Estimates, from a fitted model

Columns: ML-estimated thermionic work function [eV]; ML-estimated volume modulus [GPa]; ML-estimated Debye characteristic temperature [K]; ML-estimated thermal conductivity [W/(m K)]
Sb2W [No. 31]: 4.72, 126, 286, 9.5
TiPb2: 4.16, 70, 178, 10.3
HoTc2: 3.30, 173, 241, 14.6
La0.28Sr0.72B6: 2.54, 164, 821, 21.4
LaAs6: 4.07, 47.9, 247, 1.63
GaSnTe: 4.64, 31.8, 180, 6.3
La0.66Sr0.34MnO3: 4.68, 149, 479, 7.8
RbHg2SeCl3: 4.97, 17.9, 127, 0.347
EuB2Pd1.9Au0.1: 3.44, 127, 265, 10.2
K3AgSb4C4S4: 4.23, 17.7, 172, 1.11
Tm5Cu6Si6: 3.94, 110, 383, 18.0
LaCo2AsP2: 4.36, 110, 394, 9.3
Na4NCl: 2.94, 30.7, 352, 2.55
Na8Si2MoSe10: 4.41, 24.7, 198, 0.75
SnTe2S6: 5.18, 23.9, 198, 1.31
GaW: 4.53, 208, 343, 21.3
TaC0.986Si0.01 [No. 225]: 4.16, 345, 590, 52
Ga1.96Si0.04O3: 3.89, 186, 561, 9.4
ScB6: 5.21, 174, 813, 51
Tb1.84Dy0.16Ba: 2.37, 20.9, 128, 2.38
Sn26Mn15: 4.18, 60, 257, 9.1
EuCu6: 3.77, 90, 279, 77
H9Ru3Pb: 4.43, 87, 340, 6.8
In11Ni2: 4.11, 60, 187, 37.0